Properties predicted by machine learning for possibly hypothetical materials (not calculations):

Sc2Fe3PN2F (space group P-3m1) / ML-r2SCAN / atomization energy per atom: 5.32 eV/atom
La4TiCuRh (space group R32) / ML-r2SCAN / atomization energy per atom: 4.44 eV/atom
La4Pt5Ag2 (space group P2/m) / ML-r2SCAN / atomization energy per atom: 5.48 eV/atom
ZrMnNi4 (space group F-43m) / ML-r2SCAN / atomization energy per atom: 4.97 eV/atom